{"compound": "tetragonal Ta2AgSi2(201)", "space_group": "P4/mbm", "method": "ML-r2SCAN meta-GGA", "WF [eV]": 4.55}
{"compound": "tetragonal V6NiMoW2(100)", "space_group": "I4/m", "method": "ML-r2SCAN meta-GGA", "WF [eV]": 4.34}
{"compound": "tetragonal TiMo2Al4(321)", "space_group": "I4/mmm", "method": "ML-r2SCAN meta-GGA", "WF [eV]": 4.24}
{"compound": "Hf3S", "space_group": "R-3c", "system": "(11-20) surface", "method": "ML-r2SCAN meta-GGA", "WF [eV]": 3.67}
{"compound": "tetragonal FeNi12Sn3(111)", "space_group": "P4/mmm", "method": "ML-r2SCAN meta-GGA", "WF [eV]": 4.54}
{"compound": "Y2MgZn3Ga4", "space_group": "P-4m2", "system": "(101) surface", "method": "ML-DFT-LDA", "WF [eV]": 3.84}
{"compound": "tetragonal SbSc2O2(114)", "space_group": "I4/mmm", "method": "ML-r2SCAN meta-GGA", "WF [eV]": 3.89}
{"compound": "rhombohedral Mg2SAl3(10-14)", "space_group": "R-3m", "method": "ML-r2SCAN meta-GGA", "WF [eV]": 3.72}
{"compound": "orthorhombic Ca2Ir2Cu(123)", "space_group": "Immm", "method": "ML-r2SCAN meta-GGA", "WF [eV]": 3.37}
{"compound": "orthorhombic Cu2SnTe2S(100)", "space_group": "Imm2", "method": "ML-r²SCAN+rVV10", "WF [eV]": 5.12}
{"compound": "Pd7InSb2P2", "space_group": "I4/mmm", "system": "(101) surface", "method": "ML-DFT (PBEsol)", "WF [eV]": 4.66}
{"compound": "orthorhombic Sr3Sc2Pd3(001)", "space_group": "Cmcm", "method": "ML-r2SCAN meta-GGA", "WF [eV]": 2.64}